Machine-learning estimates for known or invented materials:

We ran an ML model of a learned potential on amorphous Al68Si32 oxynitride with 34% N and found that its ρ is 2.88 g/cm³.
We ran an ML model of a learned potential on amorphous Mg70Y26Si4 oxide and found that its ρ is 3.71 g/cm³.
When a-Ga–Ge–Te–Se (4 at.% Ga, 8 at.% Ge, 73 at.% Te and 15 at.% Se) is calculated with an ML model of a learned potential, the ρ is 5.37 g/cm³.
When amorphous S65Pb35 oxide is calculated with an ML model of a learned potential, the ρ is 4.05 g/cm³.
We ran an ML model of a learned potential on a-Si–As–Te–S (29 at.% Si, 18 at.% As, 16 at.% Te and 37 at.% S) and found that its ρ is 2.79 g/cm³.
When a-Si–As–Te–Se (4 at.% Si, 45 at.% As, 11 at.% Te and 40 at.% Se) is calculated with an ML model of a learned potential, the ρ is 4.34 g/cm³.
We ran an ML model of a learned potential on a-SiLaTiYOx (Si:La:Ti:Y = 48:26:23:3) and found that its ρ is 3.92 g/cm³.
We ran an ML model of a learned potential on amorphous As8Ge14Se45S33 and found that its ρ is 3.35 g/cm³.
When a-Sr-Si-O-N (cation ratio Sr:Si = 59:41, N/(N+O) = 0.12) is calculated with an ML model of a learned potential, the ρ is 3.85 g/cm³.
When a-As–Se (55 at.% As and 45 at.% Se) is calculated with an ML model of a learned potential, the ρ is 4.29 g/cm³.
When a-SiSrTiOx (Si:Sr:Ti = 70:15:15) is calculated with an ML model of a learned potential, the ρ is 2.72 g/cm³.
We ran an ML model of a learned potential on a-Si–As–Te–Se (23 at.% Si, 29 at.% As, 9 at.% Te and 39 at.% Se) and found that its ρ is 3.70 g/cm³.
We ran an ML model of a learned potential on amorphous Y40Si35Sr25 oxide and found that its ρ is 4.15 g/cm³.
We ran an ML model of a learned potential on amorphous Sb37Ga6Te50Se7 and found that its ρ is 5.83 g/cm³.
We ran an ML model of a learned potential on a-MgSiTaOx (Mg:Si:Ta = 47:43:10) and found that its ρ is 3.36 g/cm³.
When amorphous Sc48Si40Al12 oxynitride with 40% N is calculated with an ML model of a learned potential, the ρ is 3.33 g/cm³.
We ran an ML model of a learned potential on a-SiScMgOx (Si:Sc:Mg = 69:17:14) and found that its ρ is 2.50 g/cm³.
We ran an ML model of a learned potential on amorphous V46Si40Sr14 oxynitride with 35% N and found that its ρ is 3.75 g/cm³.
We ran an ML model of a learned potential on a-As–Te–Se–S (43 at.% As, 10 at.% Te, 41 at.% Se and 6 at.% S) and found that its ρ is 4.33 g/cm³.
When a-Mg-Si-Y-O-N (cation ratio Mg:Si:Y = 42:30:28, N/(N+O) = 0.16) is calculated with an ML model of a learned potential, the ρ is 3.66 g/cm³.
We ran an ML model of a learned potential on a-Ga–Ge–Si (38 at.% Ga, 22 at.% Ge and 40 at.% Si) and found that its ρ is 4.37 g/cm³.
We ran an ML model of a learned potential on a-Ge–Sb–S (14 at.% Ge, 14 at.% Sb and 72 at.% S) and found that its ρ is 2.95 g/cm³.
We ran an ML model of a learned potential on a-SiAlScOx (Si:Al:Sc = 64:29:7) and found that its ρ is 2.41 g/cm³.
When amorphous Ge51Ti39Mg10 oxide is calculated with an ML model of a learned potential, the ρ is 3.74 g/cm³.